ML-r²SCAN gives Cu2PtZrO5 (#62) a bulk modulus K of 154 GPa.
ML-HSE gives a-Ga–Ge–Sb (10 at.% Ga, 23 at.% Ge and 67 at.% Sb) (remark: a learned potential made the glass) a predicted bandgap without tail states of 1.31 eV.
ML-r2SCAN+rVV10 predicts that the (013) facet of Fr6TlRb5I18 (#38) has an ionization potential (IP) of 5.29 eV.
ML-r²SCAN predicts that Ca2Ir2InAs3 (P4mm) has a ħω_p of 3.80 eV.
ML-r²SCAN predicts that amorphous Ti69Si20Hf11 oxide (remark: a learned potential made the glass) has a low-frequency dielectric constant of 19.3.
ML-r²SCAN gives AgCrSnSe3 (#63) an effective mass of holes of 0.79 m0.
ML-HSE predicts that Cs3SrCaCl7 (#139) has a predicted E_gap of 6.37 eV.
ML-r²SCAN gives amorphous silica covered by Tl3Sb (remark: a learned potential made the glass; this method failed a lab check) a metal gate effective work function of 3.71 eV.